Predictions of a model fitted to DFT (not calculations)

formula, symmetry, system, method, remark, result
Hf16TlCu2N10, "Cmcm, no. 63", (010) facet, ML-r2SCAN, -, workfunction 4.00 eV
(NF4)(BF4), "Pbcm, no. 57", -, ML-r2SCAN+rVV10, -, heat of formation -1.72 eV/atom
Al0.125Ga0.875Sb/AlP0.3125Sb0.6875 interface grown on GaAs(110), -, -, ML-HSE06 with spin–orbit coupling, this method failed a lab check, valence band discontinuity ΔEv (positive if higher in Al0.125Ga0.875Sb) 0.76 eV
MgIrCuZn, "F-43m, no. 216", -, ML-r2SCAN, -, predicted band gap 0.00 eV
a-BTaO4/Ge, -, -, ML-r2SCAN with hybrid band edges, a learned potential made the glass; this method failed a lab check, conduction band discontinuity ΔEc (positive if higher in BTaO4) 1.96 eV
SiSeTe, "Ima2, no. 46", -, ML-r2SCAN and r2SCAN+rVV10, -, static εr 6.6
MnO3, "P63/mmc, no. 194", (0001) facet, ML-r2SCAN, -, surface energy per unit area 0.14 J m⁻²
Co6Ni5Rh, "Cmmm, no. 65", "neutral vacancy on the cobalt sublattice, Co-rich", ML-r2SCAN, -, E_f 1.66 eV
Sc4InW3N11, "C2/c, no. 15", (110) facet, ML-r2SCAN, -, E_vac − E_VBM 5.63 eV
KTaO3/LaLuO3 interface grown on Y0.5Bi0.5Sc0.25Lu0.75O3(001), -, -, an ML model of a dielectric-dependent hybrid with spin–orbit coupling, this method failed a lab check, valence band discontinuity ΔEv (positive if higher in KTaO3) -0.27 eV
Hf2B2N, "R-3m, no. 166", (11-20) facet, ML-r2SCAN, -, workfunction 3.75 eV
Zr2Si on H-terminated diamond(110), -, -, ML-r2SCAN with HSE06 band edges, this method failed a lab check, n-SBH 4.63 eV
Na impurity in Ru at T = 400 K, -, -, ML-r2SCAN, -, ΔG_seg at grain boundaries -0.99 eV
Cu2ZnF6, I4/mmm, -, ML-HSE06, -, predicted band gap 4.25 eV
LiCsI2, "Amm2, no. 38", -, ML-HSE06, -, predicted band gap 4.79 eV
BaRh2AsP, "I4mm, no. 107", -, ML-r2SCAN, -, plasma energy 3.93 eV
GeIr5Os2C4, "P3m1, no. 156", (11-20) facet, ML-r2SCAN, -, surface energy per unit area 2.60 J m⁻²
TiVN2, P4/mmm, (103) surface, ML-r2SCAN, -, surface energy per unit area 1.67 J m⁻²
HfZrSc2C2N2, "Pmm2, no. 25", -, ML-r2SCAN, -, predicted band gap 0.00 eV
Ra2SrMoO6, "I4/m, no. 87", -, ML-HSE06, -, predicted band gap 3.53 eV
KSrTa2O6F, "P-1, no. 2", -, ML-r2SCAN, -, optical dielectric constant calculated with r2SCAN 3.43
L12 Ni3Si(100)/rhombohedral Bi2Se3(0001), -, -, ML-r2SCAN+rVV10, this method failed a lab check, work per unit area to separate the interface into two free surfaces 2.24 J m⁻²
β-Al1.5In0.5O3/β-Al0.5In0.25Ga1.25O3 interface grown on β-Ga2O3(010), -, -, an ML model of a dielectric-dependent hybrid with spin–orbit coupling, this method failed a lab check, conduction band discontinuity ΔEc (positive if higher in β-Al0.5In0.25Ga1.25O3) -0.58 eV
Si6Sn2Ge4TeSe11, "Pna21, no. 33", -, ML-GW (G0W0 from HSE06), -, predicted band gap 1.58 eV